Al₄P₃SnSr₂ in No. 38; ML-DFT-r2SCAN; electrical resistivity times electron mean free path (ρ·λ) for transport along the best axis: 19.2 ×10⁻¹⁶ Ω m²
SrTi₂V₂Zr₂ in No. 12; ML-DFT-r2SCAN; electrical resistivity times electron mean free path (ρ·λ) for transport along the best axis: 17.6 ×10⁻¹⁶ Ω m²